# Properties predicted by machine learning for known or invented materials

We ran ML-r2SCAN+rVV10 on a stack of two Co2SbSe2 monolayers (remark: this method failed a lab check) and found that its separation work is 0.539 J/m2.
We ran ML-r²SCAN on Sr8PdAg2 [C2/m, monoclinic] and found that its bulk modulus B is 17.2 GPa.
We ran ML-r²SCAN on v_O[0] in LaGaO2 [P21, monoclinic] (O-rich) and found that its energy of formation is 5.14 eV.
When the orthorhombic BaZnF4 (010)/cubic Co (100) interface is calculated with ML-r2SCAN+rVV10 (remark: this method failed a lab check), the interface separation energy is 0.73 J/m2.